Estimated by a model fitted to DFT

ML-predicted r2SCAN run on ZnS [F-43m], -1 state of the interstitial Sb atom, zinc-blende finished: activation energy for migration = 0.76 eV
estimated r2SCAN run on GaSb, Re_Ga bound to a nearest-neighbour Ga vacancy in the +2 charge state, zinc-blende finished: hopping barrier for long-range diffusion = 1.86 eV
surrogate HSE06 run on GeO2, Br interstitial, q = +1, rutile finished: diffusion barrier = 0.61 eV
ML-r2SCAN run on rhombohedral LaAlO3, Sb on interstitial sites in the +3 charge state finished: long-range migration barrier = 1.75 eV
ML-estimated r2SCAN run on HfO2, vacancy-assisted P on O sites (with V_O) in charge state -1, monoclinic finished: rate-limiting migration barrier = 3.1 eV
surrogate r2SCAN run on Ga2O3 [C2/m], Mn interstitial with charge +1, β-phase finished: migration barrier = 0.29 eV
ML-estimated r2SCAN run on TiO2 [P42/mnm], Ag_i with charge +3, rutile finished: rate-limiting migration barrier = 0.71 eV
ML-predicted r2SCAN run on zinc-blende GaP, interstitial vanadium diffusion, q = 0 finished: migration barrier = 1.24 eV
surrogate r2SCAN run on MgO, Br_O + V_O complex in the +3 charge state, rock-salt finished: migration energy = 2.6 eV
ML-estimated r2SCAN run on ZnO [P63mc], Ba interstitial in charge state +2, wurtzite finished: migration barrier = 0.68 eV
estimated HSE06 run on Sc2O3 [Ia-3], -1 state of As_O + V_O complex, bixbyite finished: activation energy for migration = 3.3 eV
surrogate r2SCAN run on La2O3 [P-3m1], Sn atom at an interstitial site carrying total charge +2, hexagonal finished: diffusion barrier = 1.09 eV
ML-estimated r2SCAN run on bixbyite In2O3, substitutional W on the In sublattice diffusing with a In vacancy [0] finished: hopping barrier for long-range diffusion = 3.47 eV
ML-predicted r2SCAN run on Al2O3, Ru_int, q = +3, corundum finished: activation energy for migration = 4.09 eV
ML-estimated HSE06 run on 4H-SiC, substitutional S on the C sublattice diffusing with a C vacancy in the +2 charge state finished: activation energy for migration = 4.8 eV
ML-predicted r2SCAN run on YOF, W_Y–V_Y complex in the -2 charge state, rhombohedral finished: migration barrier = 3.44 eV
ML-predicted HSE06 run on garnet Y3Al5O12, diffusing Ru interstitials with charge +2 finished: migration barrier = 1.49 eV
estimated HSE06 run on zinc-blende BAs, interstitially diffusing Ru in the 0 charge state finished: long-range migration barrier = 1.53 eV
surrogate r2SCAN run on ZnTe [F-43m], Sc(i) carrying total charge +3, zinc-blende finished: long-range migration barrier = 1.22 eV
ML-r2SCAN run on Si [Fd-3m], Cl on interstitial sites [-1], diamond-cubic finished: diffusion barrier = 1.11 eV
estimated r2SCAN run on BeO, As_i(-1), wurtzite finished: activation energy for migration = 1.25 eV
estimated r2SCAN run on fluorite CaF2, interstitial Pt atom, q = 0 finished: energy barrier for diffusion (excluding formation) = 1.09 eV
surrogate r2SCAN run on W, Cl_W + V_W complex, bcc finished: migration energy = 1.85 eV
ML-r2SCAN run on WSe2, Sb atom at an interstitial site [-1], bulk 2H finished: migration barrier = 1.13 eV
ML-r2SCAN run on ZnSe [F-43m], interstitial Co atoms in the +3 charge state, zinc-blende finished: migration barrier = 0.97 eV
ML-HSE06 run on SrTiO3 [I4/mcm], mobile interstitial Re in the +3 charge state, tetragonal finished: long-range migration barrier = 2.22 eV
ML-predicted r2SCAN run on GaAs, +4 state of the Ta interstitial, zinc-blende finished: energy barrier for diffusion (excluding formation) = 1.96 eV